Q: What does ML-r2SCAN meta-GGA give for Mn7Sr2 in P1, triclinic?
A: The estimated band gap is 0.00 eV.